Estimates, from a fitted model

# ML-estimated direct band gap [electron volts]; ML-estimated energy gap [eV]; ML-estimated bulk modulus B [GPa]
As3 Ni1 Si3, 1.0 0.83 85
Ge1 Li2 Te4 Zn1, 1.4 1.00 29.2
In3 Sc3 Se1 Sn1 Te9, 1.0 0.68 32.7
orthorhombic ordered Mg0.2Zn0.8Se0.8S0.2 (Imm2), 3.0 2.97 63
PbIn6Se3.7Te6.3, 1.4 1.11 25.2
Hf1 O7 Sr1 Ti1 Zr1, 4.2 3.60 145
GeS0.17Se0.83, 1.2 1.24 37.1
KSe, 2.2 1.70 18.3
F3 I1, 3.8 3.13 13.5
Ag3 Bi1 S4, 1.2 0.99 45.2
Al2 Br8 Pd1, 2.6 2.44 8.9
Si0.046Sn0.009Sb0.189As0.756, 0.9 0.88 45.2
La2 S5 Sr1 Zn1, 2.6 2.75 64
AsSn6Te10, 0.38 0.40 34.1
(CH3NH3)3Cu2I9, 1.7 1.50 12.0
monoclinic Ge1 O3 Pt1 (C2/m), 2.7 2.53 75
CrGeSe3, 1.6 0.99 41.0
orthorhombic Al2 Nd1 O5 (Pbam), 6.0 5.61 167
La0.47Bi1.53S3, 1.3 0.92 49.0
Ga1.22Fe0.78O3, 3.1 2.44 201
Cu2 Ge1 O3, 1.7 2.08 77
Na5ZnC6O7, 4.5 3.74 38.1
Ge0.2Sn0.8S, 1.4 1.28 34.8
Fe2.9Ti0.1O4, 1.4 1.39 182
(CH3NH3)3P2I9, 2.5 1.83 10.3
Na3TaO4, 5.3 4.69 76
SnH6CICl3, 3.7 2.87 9.6
Ba2Ho2Se4Te, 1.8 1.89 46.4
Sc2.41Ni0.306Cu0.054O4, 3.5 3.57 185
H2 Se3 Ti1, 1.1 1.06 21.5
rhombohedral N3 W1 Y1 (R3c), 2.3 1.66 147
Ce0.001MoSe1.999, 1.5 1.41 45.5